# Machine-learning estimates for possibly hypothetical materials

Calculations on Au in Cu at 900 K with ML-DFT-r2SCAN yield a free energy of segregation to grain boundaries of -0.3 eV.

With ML-r²SCAN+rVV10, we obtain for the cubic ZnS(100)/B1 MgO(100) interface (remark: this method failed a lab check) a work of separation of 0.7 J/m².